Estimates, from a fitted model

For each compound: ML-estimated bandgap [electronvolts]; ML-estimated bulk modulus [GPa]; ML-estimated hardness [GPa]
Ba8Ge4O15 | 5.0 75 4.0
CuInSe1.93Te0.07 | 1.0 55 2.1
BaGeS4Zn [Ama2] | 3.5 37.1 2.6
Cu0.8Sr0.2HfF6 | 4.1 28.9 3.6
AsNdO [Pnma] | 0.78 100 5.6
Ba0.6Sr0.4CN2 [R-3m] | 4.0 56 3.3
ZrS1.85Se0.15 [P-3m1] | 1.6 39.2 2.5
K0.6Na2.4AsS4 | 3.0 23.0 1.1